| formula | space group | theory | remark | result |
|---|---|---|---|---|
| ScNi2Ga on GaN(000-1) | - | ML-r2SCAN with HSE06 band edges | this method failed a lab check | barrier height ΦBn 0.38 eV |
| triclinic Au₃IrN₂₀O₅₆ | P1̄, no. 2 | ML-GW (G0W0@r2SCAN) | - | predicted electronic band gap 3.02 eV |
| tetragonal Al₅AuLu₂O₁₂ | I4̄2d, no. 122 | ML-r2SCAN+rVV10 | - | bulk modulus K 199 GPa |
| rhombohedral I₂Sc₂Sn | R3̄m, no. 166 | ML-DD-RSH-CAM | - | predicted electronic band gap 0.34 eV |